Q: What does ML-r2SCAN+rVV10 with HSE06 band edges give for the RuAl(110)/Nb2O5(111) (B-type pentoxide structure) interface?
A: The n-type barrier height is 0.6 eV.

Q: What does ML-DFT-r2SCAN give for CaNi2Zn3 in P6/mmm?
A: The unscreened plasma frequency is 5.1 eV.

Task: estimate the ML-DFT-r2SCAN result for Ti4PdB6 in P-6m2.
Answer: predicted band gap 0.0 eV

Task: estimate the ML-DFT-HSE06 result for the (211) surface plane of In2SiF6 in Fm-3m (from the bulk band edges).
Answer: VBM depth below vacuum 7.3 eV